Machine-learning estimates for known or invented materials (not first-principles results):

Calculations on non-crystalline Se<sub>51</sub>Sn<sub>27</sub>Te<sub>22</sub> with ML-r2SCAN+rVV10 (remark: a learned potential made the glass) yield a formation energy per atom (E<sub>form</sub>) of -0.17 eV/atom.

With ML-DFT-r2SCAN, we obtain for the (110) surface plane of Cs3Ge2NaS8Zn2 [I-4, No. 82] (from the bulk band edges) a valence band maximum below the vacuum level of 4.60 eV.